Estimates for ideal, clean interfaces

formula	theory	remark	result
Nb(111)/V5Si3(101) interface	surrogate r²SCAN+rVV10	-	work per unit area to separate the interface into two free surfaces 4.4 J m⁻²
RuAl(110)/Ga-terminated Ti2GaC(0001) stack	surrogate r²SCAN+rVV10	this method has passed no lab check, and failed one on pairs that react	reversible work per unit area to separate the interface into two free surfaces 3.8 J m⁻²
LaAsTe(001)/XeF2(101) interface	surrogate r²SCAN+rVV10	-	work per unit area to separate the interface into two free surfaces 2.6 J m⁻²
Ta(110)/V-terminated V3Si(111) stack	surrogate r²SCAN+rVV10	this method has passed no lab check, and failed one on pairs that react	reversible work per unit area to separate the interface into two free surfaces 4.6 J m⁻²
SrHg(100)/BaHCl(001) interface	surrogate r²SCAN+rVV10	this method failed a lab check: work of separation	work per unit area to separate the interface into two free surfaces 0.3 J m⁻²
F-43m InAs(110) on I-42d CuInTe2(001)	surrogate r²SCAN+rVV10	-	work per unit area to separate the interface into two free surfaces 0.8 J m⁻²
R-3 ZnTiO3(0001) on R-3m SmSI(0001)	surrogate r²SCAN+rVV10	-	work per unit area to separate the interface into two free surfaces 0.3 J m⁻²
InAs(110)/tetragonal GeO2(110) interface	surrogate r²SCAN+rVV10	-	work per unit area to separate the interface into two free surfaces 0.9 J m⁻²